Rough figures, taken from calculations and perturbed at random.

In the case of a film of Co2AlSi2(11-20) (P-3m1) on PbZrO3(100) (Pbam) (remark: this method failed a lab check: work of separation), the ideal work of separation from approximate r2SCAN+rVV10 is 0.60 J/m^2.
Next is P63/mmc AuSn(10-10) on P42/mnm Ti2N(111), where approximate r2SCAN+rVV10 puts the ideal work of separation at about 3.3 J/m^2.
The approximate r2SCAN+rVV10 functional places the ideal work of separation for a film of ScRh3(111) (Pm-3m) on CaGa4O7(100) (C2/c) (remark: this method failed a lab check: work of separation) at about 2.71 J/m^2.
With approximate r2SCAN+rVV10, the ideal work of separation for a film of CeO2(110) (Fm-3m) on SiC2N4(110) (Pn-3m) is -0.86 J/m^2.
The ideal work of separation for a film of Zr(10-11) (P63/mmc) on TiO2(110) (P42/mnm) (remark: this method failed a lab check: work of separation), according to approximate r2SCAN+rVV10, is about 3.64 J/m^2.
If you need the ideal work of separation for a film of Gd2BiO2(001) (I4/mmm) on Sr4P2O(001) (I4/mmm) (remark: this method failed a lab check: work of separation), approximate r2SCAN+rVV10 gives about 0.61 J/m^2.
The approximate r2SCAN+rVV10 number for the ideal work of separation of Ga(010) bonded to Mo5Si3(101) (W5Si3 structure) is about 2.95 J/m^2.
Approximate r2SCAN+rVV10 ideal work of separation for a film of Ti5Te4(100) (I4/m) on HfO2(110) (Pca21) (remark: this method failed a lab check: work of separation): 0.56 J/m^2.
The ideal work of separation obtained with approximate r2SCAN+rVV10 for a film of BN(0001) (P63/mmc) on Ba2OTe(001) (P4/nmm) is about 0.6 J/m^2.
For a system consisting of C2/m NbSb2(10-1) on P63/mmc Nb2GaC(0001), the approximate r2SCAN+rVV10 ideal work of separation is 2.5 J/m^2.
For a film of FeGa3(101) (P42/mnm) on LiO(10-12) (P63/mmc), approximate r2SCAN+rVV10 gives the ideal work of separation as about 4.16 J/m^2.
Method: approximate r2SCAN+rVV10; property: ideal work of separation; structure: Pa-3 PdAs2(111) on R-3c Al2O3(0001) (remark: this method failed a lab check: work of separation); value: about 1.4 J/m^2.
The approximate r2SCAN+rVV10 functional places the ideal work of separation for Al(001) on MoSi-ended Mo3Si(001) (A15 structure) (remark: this method failed its lab check) at about 2.8 J/m^2.
The approximate r2SCAN+rVV10 value of the ideal work of separation for a film of Nb2C(100) (Pnma) on ThP(100) (Fm-3m) is about 1.9 J/m^2.
The predicted ideal work of separation for a film of Lu2O3(110) (Ia-3) on AlInAs2(112) (P-4m2) [zincblende (110)], using approximate r2SCAN+rVV10, is 0.8 J/m^2.
For the ideal work of separation for a film of MoTe2(001) (P21/m) on Ti2O(01-11) (P-3m1), the approximate r2SCAN+rVV10 value is 1.11 J/m^2.
Approximate r2SCAN+rVV10 puts the ideal work of separation for Au(111) on AlPO4(10−12) (berlinite structure) (remark: this method failed a lab check: a work of adhesion's change between two substrates) at 1.0 J/m^2.
